We used a machine-learned model to estimate what the named method would give for every value below; these are not calculations or measurements. Some random noise has been added.

The estimated HSE06 prediction for the pair dissociation energy (energy needed to split the neutral pair into isolated neutral defects) of the H-on-Ge substitution with Ru at a site normally held by Ge as its nearest neighbour in SiGe, ordered as zinc blende (the real alloy is random) is 0.5 eV.
This section concerns the Sn3NV cluster in silicon (remark: all defects neutral), whose total vacancy-dopant binding energy in estimated HSE06 is 4.9 eV.
According to estimated HSE06, the pair binding strength (energy by which the neutral pair lies below its separate neutral constituents) for the first-neighbour pair formed by Se substituting for Si and a single O atom replacing Ge in SiGe, ordered as zinc blende (the real alloy is random) equals 1.9 eV.
Q: What is the estimated HSE06 neutral binding energy (referenced to the two isolated neutral defects, positive if pairing is favoured) for an interstitial Fe atom paired with a single Au interstitial at nearest-neighbour distance in SiGe? A: 0.9 eV.
For SiGe, ordered as zinc blende (the real alloy is random) with the Pd-on-Si substitution sitting right next to Ni at a site normally held by Ge, we find the estimated HSE06 defect binding energy (pair and separate parts all uncharged, positive means bound) to be 0.81 eV.
Estimated HSE06 puts the complex binding energy (sum of the two neutral formation energies minus that of the neutral pair) for a pair of adjacent defects in SiGe, ordered as zinc blende (the real alloy is random) comprising an extra Au atom between lattice sites and Mg at a site normally held by Ge at about 3.13 eV.
According to estimated HSE06, the incremental binding energy (separate cluster and interstitial minus the combined complex, all neutral) for the Al interstitial bound to a vacancy whose nearest neighbours include four Se in Ge equals 1.7 eV.
Property: total neutral-cluster binding energy; system: the Al2In2V complex in silicon; estimated HSE06 value: 5.8 eV.
Within the estimated HSE06 approximation, the interstitial trapping energy (energy before capture minus energy after, neutral charge states throughout) for Ge (Fd-3m) containing interstitial Mo attached to a vacant site bordered by four Mg in substitutional positions takes the value 2.39 eV.
Our estimated HSE06 estimate of the total binding energy (fully separated minus clustered, neutral charge states throughout) for the Si4V cluster in Ge (Fd-3m) is 0.17 eV.
The estimated HSE06 functional places the complex binding energy (sum of the two neutral formation energies minus that of the neutral pair) for an extra B atom between lattice sites and Zr occupying one Ge site side by side in SiGe at 1.5 eV.
In estimated HSE06, the trapping energy (energy released when the neutral cluster binds one more neutral interstitial) associated with Si containing interstitial Pt attached to a vacancy decorated with four Al on adjacent substitutional sites is 3.42 eV.
For reference, the estimated HSE06 neutral-state binding energy for the Au-on-Ge substitution directly beside the vanadium interstitial in SiGe, ordered as zinc blende (the real alloy is random) is 1.7 eV.
Density functional theory with estimated HSE06 puts the defect binding energy (pair and separate parts all uncharged, positive means bound) for a pair of adjacent defects in SiGe, ordered as zinc blende (the real alloy is random) comprising Se on the Si sublattice and substitutional Pt on the Ge site at 1.84 eV.
The estimated HSE06 neutral-pair binding energy for Sn occupying one Ge site and one Ca atom in place of a host Ge atom side by side in SiGe, ordered as zinc blende (the real alloy is random) is 0.3 eV.
For reference, the estimated HSE06 interstitial trapping energy for the Ta interstitial attached to a vacancy with four C on neighbouring lattice sites in Ge (Fd-3m) (remark: all defects neutral) is 5.8 eV.
